Estimates, from a fitted model

Columns: ML-estimated static permittivity; ML-estimated energy of formation [eV atom⁻¹]
SeF$_6$ is 3.59 -1.62
Gd$_2$Zr$_4$SO$_{14}$ is 17.1 -3.42
Na$_{0.9}$Li$_{0.1}$VO$_3$ is 8.7 -2.39
Ca$_4$Sb$_2$O$_9$ is 11.6 -2.73
TiCu2O4 is 17.0 -1.87
Ca$_4$YB$_3$S$_{10}$ is 10.8 -1.59
Zr$_{0.72}$Cd$_{0.28}$O$_2$ is 20.4 -3.19
OsF$_4$ is 5.8 -1.68
Tb6Mn3Ni3In4O24 is 17.0 -2.58
CsCaCl3(H2O)2 is 6.2 -1.75
Mg$_{0.6}$Be$_{0.4}$O is 9.2 -3.11
Sr3YNb3O12 is 35.4 -3.30
Ba$_2$YbNbCe$_{0.0171}$La$_{0.0009}$O$_{6.036}$ is 34.5 -3.46
LiNd(CO$_3$)$_2$ is 9.5 -2.40
Rb$_4$CdPbBr$_8$ is 9.6 -1.59
Ca3MoO6 is 18.4 -2.94
Hf3GeO8 is 18.9 -3.38
BAgSe$_2$ is 9.1 -0.17
Ni5Se15Sr6 (R32) is 17.2 -1.08
YbTaIrO6 is 20.5 -2.55
Ca$_3$Mn$_3$TeMo$_3$O$_{18}$ is 15.2 -2.31
Sr(BrO3)2 is 6.9 -0.82
Cs$_3$VW$_3$O$_{13}$ is 14.6 -2.35
Mg$_7$P$_4$H$_2$S$_2$O$_{22}$ is 6.4 -2.58
Ba$_3$TbNb$_3$O$_{12}$ is 41.0 -3.29
KBiPdO$_3$ is 13.3 -1.23
Hf$_{0.75}$Pt$_{0.25}$O$_2$ is 17.7 -3.00
SbO$_4$ is 9.4 -0.68
Gd$_2$SiO$_5$ is 12.8 -3.66
NbLiSe2O7 (Cmcm) is 24.2 -1.73
BaCsBS$_3$ is 8.6 -1.55
Ba1.92Nd0.01Eu0.03Ce0.04MgGe2O7 is 8.7 -2.73